These calculated values have been blurred a little, so none is exact.

Question: For the rhombohedral RbHoO₂(0001)/tetragonal Ba₂CaWO₆(101) interface, what is the ideal work of separation (W_sep) in approximate r2SCAN+rVV10? Answer: about 0.51 J/m².
Approximate r2SCAN predicts the Arrhenius activation energy for diffusion for vacancy-mediated vanadium diffusion on the platinum sublattice in fcc platinum (remark: In r2SCAN the guest polarises the host, so that the supercell has 14 Bohr magnetons at the lowest form, and 4 at the saddle) to be 1.98 eV.
If you need the ΔSBH for electrons for B_i in the a-Ti₀.₅₀(Si,Ge)0.50 layer of a contact to Si₀.₅Ge₀.₅ (site 2, coordination 3 Ti + 2 Ge + 4 Si, sample 16), approximate r2SCAN (VASP, relaxed, k points: 4) gives about -0.10 eV.
For the junction between Al₀.₁₈₇₅Ga₀.₈₁₂₅As and Al₀.₈₇₅Ga₀.₁₂₅As₀.₈₁₂₅Sb₀.₁₈₇₅, pseudomorphic on GaAs(001), the electron barrier from the first layer into the second layer expected from approximate HSE06 with spin–orbit coupling is about -0.09 eV.
For V_Nb-mediated Mg_Nb diffusion in bcc columbium, approximate r2SCAN gives the migration barrier for 3D diffusion as about 0.9 eV.
The approximate r2SCAN prediction for the complex binding energy (positive means attraction) for (Mg_Si–V_N)⁻² from Mg_Si⁻² + V_N⁰ of silicon-site magnesium adjacent to a vacancy on the nitrogen sublattice in beta-trisilicon tetranitride is about 1.1 eV.
Using approximate r2SCAN+rVV10 with HSE06 band edges, we find that the hole barrier from the bottom layer into the top layer for PtS2 on WSeTe (remark: this method failed a lab check: barrier for holes) is about 2.47 eV.
Approximate r2SCAN puts the migration barrier for 3D diffusion for V_O-mediated N_O diffusion in rutile titanium(IV) oxide (singly positive) (remark: The test that the top is a first-order saddle didn't settle) at 1.8 eV.
